formula & symmetry & case & theory & remark & result \\
\hline
32.1Bi₂O₃-30TiO₂-27.1CaO-10.7Al₂O₃ glass (mol%) & - & - & ML-r²SCAN with HSE06's shift & a learned potential made the glass; this method failed a lab check & predicted Tauc gap 3.6 eV \\
KAlTe₂(101) surface & No. 140 & from the bulk band edges & ML-HSE06 & - & ionization potential 5.3 eV \\
Rb₂U₂HfS₈F₂ & No. 1 & - & ML-r²SCAN & - & bulk modulus 23 GPa \\
32.7B₂O₃-32.7Al₂O₃-16.4P₂O₅-18.2BaO glass (mol%) & - & - & ML-r²SCAN+rVV10 & a learned potential made the glass & density 2.8 g/cm³ \\
Sr₂MnWO₆ & No. 225 & - & ML-HSE06 & - & formation energy -2.6 eV/atom \\
Cs₂Hf₅NiO₁₂ & No. 12 & neutral oxygen vacancy defect, O-rich & ML-r²SCAN+U & - & formation energy 6.3 eV \\
RuAl(110) on Si-ended La2SiO5(010) (X1 oxyorthosilicate structure) & - & - & ML-r²SCAN+rVV10 with HSE06 band edges & - & electron barrier 2.2 eV \\
Ga4BCP & Imma & - & ML-r²SCAN & - & predicted band gap 0.0 eV \\
Ca₂Zn₃As₄Rh & No. 12 & - & ML-r²SCAN & - & mean linear thermal expansion at 300 K 16 ppm/K \\
Lu₂UZn₁₉Pt₇(202̄1) surface & No. 189 & - & ML-r²SCAN & - & surface energy 1.3 J/m2 \\
Li₂₁Sb₂SBr₇O₁₃ & No. 174 & - & ML-HSE06 & - & predicted band gap 3.7 eV \\
Ru₁₆N₇O & No. 8 & - & ML-r²SCAN & - & mean linear thermal expansion at 300 K 6 ppm/K \\
Cr₄Ni₂Co₃ & No. 164 & - & ML-r²SCAN & - & plasma frequency 2.4 eV \\
Si₀.₉₃₇₅Sn₀.₀₆₂₅/GaAs heterojunction on GaAs(001) & - & - & ML-HSE06 with spin–orbit coupling & this method failed a lab check & hole barrier from the first layer into the second 0.0 eV \\
BeGaAsTe & No. 11 & - & ML-r²SCAN+rVV10 & - & hole mass 0.4 m_e \\
Ag₁₃Cr₃Mn₂Ba₁₀HBr₁₀(001) surface & No. 99 & - & ML-r²SCAN & - & surface energy 0.2 J/m2 \\
β-Al0.5In0.25Ga1.25O3/β-Al1.25Ga0.75O3 on β-Al1.5Ga0.5O3(−201) & - & - & an ML model of a dielectric-dependent hybrid with spin–orbit coupling & this method failed a lab check & hole barrier from the first layer into the second 0.5 eV \\
monolayer MoTe2 on TaS2 & - & - & ML-r²SCAN+rVV10 with HSE06 band edges & this method failed a lab check & electron barrier 1.4 eV \\
F-43m CdS(110) on F-43m BSb(110) & - & - & ML-r²SCAN+rVV10 with HSE06 band edges & - & valence offset (film less substrate) -1.9 eV \\
SrGaO(BO₃) & No. 56 & - & ML-r²SCAN & - & hole mass 7 m_e \\
NaHf₂TaN₄ & No. 194 & - & ML-r²SCAN & - & bulk modulus 190 GPa \\
W₃Ga(101̄0) surface & No. 194 & - & ML-r²SCAN & - & work function 4.7 eV \\
Ag(111)/B-terminated NbB₂(0001) interface & - & - & ML-r²SCAN+rVV10 & this method failed a lab check & work of separation 2.4 J/m² \\
Si₃SeS₅ & No. 12 & - & ML-r²SCAN+rVV10 & - & mean lattice thermal conductivity with one isotope of each element at 300 K by the Boltzmann equation in r2SCAN 3.1 W/(m K) \\